Task: estimate the ML-r²SCAN result for rhombohedral iron platinum germanide FePtGe4 in R-3m, #166.
Answer: elastic constant C44 25.1 GPa

Task: estimate the ML-r²SCAN result for orthorhombic BaAuIn2 intermetallic in Cmcm, #63.
Answer: elastic constant C44 22.7 GPa

Q: What does ML-r²SCAN give for orthorhombic Zr3ScBeAl3Ag6 in Pmm2, #25?
A: The elastic constant C44 is 55.0 GPa.

Q: What does ML-r²SCAN give for monoclinic tin selenide Sn5Se in C2/m, #12?
A: The elastic constant C44 is 28.4 GPa.